# Machine-learning estimates

Q: What does an ML model of a learned potential give for amorphous Ga$_{0.23}$Ge$_{0.4}$S$_{0.37}$?
A: The density is 3.99 g/cm³.

Q: What does ML-DFT-r2SCAN give for amorphous Al39Hf38Cu23 oxide (remark: a learned potential made the glass)?
A: The static dielectric constant is 14.2.

Q: What does ML-DFT-PBEsol give for Sc2V8C7 (Cmcm)?
A: The estimated band gap is 0.00 eV.

Q: What does ML-DFT-r2SCAN give for the crystalline CuRh–a-Al$_{2}$O$_{3}$ interface, with 7 O/nm² at the interface (remark: a learned potential made the glass)?
A: The unrelaxed work of separation is 1.63 J/m².

Q: What does ML-r²SCAN+U give for NiGeO$_{4}$ (No. 1)?
A: The formation energy is -1.24 eV per atom.

Q: What does ML-r²SCAN+rVV10 give for Rb$_{2}$Sr$_{3}$Si$_{4}$W$_{4}$O$_{24}$ (No. 2)?
A: The formation energy is -2.85 eV per atom.

Q: What does an ML model of a dielectric-dependent hybrid+SOC give for the junction between β-Al$_{1.25}$In$_{0.25}$Ga$_{0.5}$O$_{3}$ and β-Al$_{1.5}$In$_{0.25}$Ga$_{0.25}$O$_{3}$ on β-Al$_{1.5}$In$_{0.25}$Ga$_{0.25}$O$_{3}$(001) (remark: this method failed a lab check)?
A: The electron barrier from the first layer into the second is 0.23 eV.

Task: estimate the ML-r²SCAN+rVV10 result for In$_{2}$Ca$_{3}$As$_{4}$ (No. 12) (for T = 300 K).
Answer: isotopically pure lattice thermal conductivity 1.81 W/(m K)

Q: What does ML-r²SCAN+rVV10 give for PdTl$_{2}$I$_{2}$Br$_{4}$ (No. 12)?
A: The formation energy is -0.60 eV per atom.

Q: What does ML-HSE06+SOC give for In0.5Al0.1875Ga0.3125As/In0.25Al0.75As0.875P0.125 on GaAs(001) (remark: this method failed a lab check)?
A: The electron barrier from the first layer into the second is 0.38 eV.

Q: What does ML-DFT-HSE06 give for a $\mathrm{H_{i}}$ center in SnCdSbP (No. 9) (remark: further charges may be stable)?
A: The transition level above valence band (+1/0) is 0.57 eV.

Q: What does ML-r²SCAN with HSE06 band edges give for the Ge(110)/WNi$_{4}$ interface (remark: this method failed a lab check)?
A: The electron barrier is 0.58 eV.

Q: What does ML-DFT-HSE06 give for BeCsCl$_{3}$ (No. 12)?
A: The estimated band gap is 7.31 eV.

Task: estimate the ML-r²SCAN+U result for PbPdTi$_{2}$Rb$_{8}$O$_{12}$ (No. 156) (for T = 300 K).
Answer: isotopically pure lattice thermal conductivity 0.83 W/(m K)

Task: estimate the ML-r²SCAN+rVV10 result for the TaSr$_{2}$SbP$_{2}$ (100) surface (No. 62).
Answer: surface energy 0.67 J/m²

Q: What does ML-DFT-r2SCAN give for Zn2NbSi2 (P21212) (remark: without LO-TO splitting)?
A: The highest zone-center phonon is 398 cm⁻¹.

Task: estimate the ML-r²SCAN with HSE06 band edges result for the ZnO(0001)/ScAl$_{3}$ interface (remark: this method failed a lab check).
Answer: electron barrier -0.62 eV

Task: estimate the ML-r²SCAN+rVV10 with HSE06 band edges result for ML GaTe in contact with CoSi$_{2}$(111) (remark: this method failed a lab check).
Answer: electron barrier 1.27 eV

Q: What does ML-r²SCAN+U and HSE06 give for Tl2Mn3F8 (Cmmm)?
A: The static dielectric constant is 14.2.

Q: What does ML-r²SCAN+rVV10 with HSE06 band edges give for ML SnO in contact with NbN(100) (remark: this method failed a lab check)?
A: The electron barrier is 1.36 eV.

Task: estimate the ML-DFT-r2SCAN result for LaP5 (P21/m).
Answer: static dielectric constant 15.5

Q: What does ML-r²SCAN with HSE06 band edges give for Ni2In3 on Ge(001) (remark: this method failed a lab check)?
A: The electron barrier is 0.61 eV.

Task: estimate the ML-HSE06+SOC result for In0.8125Ga0.1875As/InAs0.5625P0.4375 on AlAs0.875Sb0.125(001) (remark: this method failed a lab check).
Answer: hole barrier from the first layer into the second 0.19 eV

Task: estimate the ML model of a dielectric-dependent hybrid+SOC result for the junction between SrHfO$_{3}$ and SrSn$_{0.5}$Zr$_{0.5}$O$_{3}$ on SrSnO$_{3}$(001) (remark: this method failed a lab check).
Answer: hole barrier from the first layer into the second 0.20 eV

Q: What does ML-DFT-r2SCAN give for Cs7Cd7Ga9Te22S (Cmcm)?
A: The shear modulus is 10.9 GPa.

Task: estimate the ML-r²SCAN+rVV10 result for SnCd$_{4}$Ge$_{2}$SiAs$_{8}$ (No. 1).
Answer: electron effective mass 0.059 electron masses

Q: What does ML-r²SCAN+rVV10 give for amorphous P$_{0.05}$Te$_{0.63}$Se$_{0.32}$ (remark: a learned potential made the glass)?
A: The Young's modulus is 17.5 GPa.

Q: What does ML-DFT-r2SCAN give for GaAlSiO4 (Pna21)?
A: The estimated band gap is 3.37 eV.

Task: estimate the ML model of the study of adsorption in HSE06+D4 (starting from r²SCAN's structures) result for the NiSeS (01$\bar{1}$3) surface (No. 156).
Answer: adsorption energy of S by HSE06+D4 0.21 eV

Q: What does ML-r²SCAN+rVV10 give for Cs2LiRuBr6 (C2/m)?
A: The electron effective mass is 8.9 electron masses.

Q: What does ML-DFT-r2SCAN give for the IrNb$_{2}$ (01$\bar{1}$3) surface (No. 164)?
A: The work function is 4.13 eV.

Q: What does ML-DFT-r2SCAN give for a neutral $\mathrm{v_{O}}$ center in RhNi$_{18}$Mg$_{17}$O$_{36}$ (No. 12) (O-rich chemical potentials)?
A: The formation energy is 4.50 eV.